{"formula": "Ba2MgWO6(100)/CuInTe2(110) interface", "xc": "ML-r²SCAN+rVV10", "remark": "this method failed a lab check", "work of separation [J/m²]": 0.61}
{"formula": "CdSnAs2(100)/Ga4GeO8(001) interface", "xc": "ML-r²SCAN+rVV10", "remark": "this method failed a lab check", "work of separation [J/m²]": 0.87}
{"formula": "YNi2(110)/Cu2ZnSnS4(100) interface", "xc": "ML-r²SCAN+rVV10", "remark": "this method failed a lab check", "work of separation [J/m²]": 3.07}
{"formula": "Zr3Te(100)/InAs(100) interface", "xc": "ML-r²SCAN+rVV10", "remark": "this method failed a lab check", "work of separation [J/m²]": 2.68}